| compound | space group | case | theory | remark | result |
|---|---|---|---|---|---|
| Ni(001)/LiGaO2(100) interface | - | - | ML-r2SCAN+rVV10 | this method failed a lab check | work of separation 2.23 J m⁻² |
| AgTaO3/BiInO3 on SrTiO3(001) | - | - | an ML model of a dielectric-dependent hybrid with spin–orbit coupling | this method failed a lab check | hole barrier from AgTaO3 into BiInO3 -0.20 eV |
| Mn4NbGaFe3 | I-42m | - | ML-r²SCAN | - | formation energy from the elements 0.00 eV per atom |
| SrZrSe3 (strontium zirconium selenide) | R-3c, #167 | v_Zr defect, in the growth limit that most favours this defect | ML-r2SCAN with HSE06 band edges | further charges may be stable | midgap formation energy 1.96 eV |
| TiV3In2SbO15 | Cmmm, #65 | - | ML-r2SCAN+U | - | hole effective mass 2.45 m_0 |
| melt-quenched amorphous Ge47Se43S10 | - | - | ML-HSE | a learned potential made the glass | estimated bandgap without tail states 1.94 eV |
| Ba3Nb6GaRh10 intermetallic | Pm-3, #200 | - | ML-r²SCAN | - | formation energy from the elements -0.39 eV per atom |
| tantalum gallium fluoride (TaGaF6) | R-3, #148 | T = 300 K | ML-r²SCAN | - | monoisotopic lattice thermal conductivity 0.67 W m-1 K-1 |
| CoP4 (cobalt tetraphosphide) | R-3m, #166 | - | ML-r²SCAN | - | formation energy from the elements -0.23 eV per atom |
| C11H12P2O2 | P-1, #2 | - | ML-r2SCAN+rVV10 | - | electron effective mass 5.2 m_0 |
| rhenium phosphide (Re2P) | Pnma, #62 | - | ML-r²SCAN | - | electrical resistivity at 300 K 46.4 micro-ohm cm |
| sodium americium oxide (NaAmO2) | I41/amd, #141 | (105)-oriented surface | ML-r²SCAN | - | surface energy γ 0.81 J m⁻² |